Approximate values: calculated results with some random noise added.

With the approximate r²SCAN (VASP, relaxed) functional, the segregation energy from the bulk for the As dopant occupying Si site 1 in layer 2 of an amorphous Ti0.62(Si,Ge)0.38 contact to Si0.5Ge0.5 (1 Ge and 3 Si nearest neighbors, sample 3) works out to -0.83 eV.
When Y0.5Bi0.5ScO3/CaHf0.25Ti0.75O3 on NaTaO3(001) is treated with approximate dielectric-dependent hybrid with spin–orbit coupling, the hole barrier from the first layer into the second is about 1.32 eV.
In the case of a vacancy–fluorine defect pair (VO–FO) in HfSiO4 (hafnium orthosilicate) (I4_1/amd), the transition level above valence band (+3/+1) from approximate DFT (r2SCAN) is 2.22 eV.
This section concerns interstitial H next to interstitial H in zinc-blende ZnSe (F-43m), whose binding energy (positive if they attract) (between neutral defects) in approximate hybrid DFT (HSE06) is 3.87 eV.
We consider C on N's site next to O on N's site in wurtzite GaN (P63mc), for which the approximate DFT (r2SCAN) transition level above valence band (+1/0) is about -0.17 eV.
The electron barrier for a-Ga0.7Ti0.3O1.65 deposited on InGaAs2 (remark: a learned potential made the glass; this method failed its lab check), according to approximate r²SCAN with hybrid band edges, is about 2.3 eV.
The transition level above valence band (+2/0) for a silicon–phosphorus defect pair (SiN–PSi) in β-trisilicon tetranitride (P6_3/m) (remark: P_Si–Si_N(+2) can rearrange into a lower defect; the host may rearrange around P_Si–Si_N(+2); P_Si–Si_N(0) can rearrange into a lower defect; P_Si–Si_N can rearrange into a lower defect), according to approximate hybrid DFT (HSE06), is about 1.87 eV.
